Machine-learning estimates, not calculations

Q: What does ML-estimated r2SCAN+rVV10 give for the cubic V3Sn(110)/orthorhombic platinum digermanide (110) interface?
A: The interfacial work of separation is 4.45 J m-2.

Q: What does ML-estimated r2SCAN+rVV10 give for the cubic LaRu2(110)/orthorhombic Ti3B4(001) interface?
A: The interfacial work of separation is 3.97 J m-2.

Task: estimate the ML-estimated r2SCAN+rVV10 result for the hexagonal technetium(0001)/rhombohedral iridium trifluoride (01-12) interface (remark: this method failed a lab check: work of separation).
Answer: interfacial work of separation 2.3 J m-2

Task: estimate the ML-estimated r2SCAN+rVV10 result for Aea2 Si2CN4(100) on Fm-3m NaH(100).
Answer: interfacial work of separation 1.25 J m-2

Q: What does ML-estimated r2SCAN+rVV10 give for Pm-3m FeCo(110) on Pnnm Pd2B(101)?
A: The interfacial work of separation is 3.81 J m-2.

Task: estimate the ML-estimated r2SCAN+rVV10 result for the hexagonal niobium nitride (10-10)/cubic cadmium fluoride (110) interface (remark: this method failed a lab check: work of separation).
Answer: interfacial work of separation 1.02 J m-2

Q: What does ML-estimated r2SCAN+rVV10 give for Pnma SrY2O4(001) on P63mc CdBr2(0001)?
A: The interfacial work of separation is 0.36 J m-2.

Q: What does ML-estimated r2SCAN+rVV10 give for the orthorhombic gallium(001)/hexagonal Sc5Si3(0001) interface?
A: The interfacial work of separation is 3 J m-2.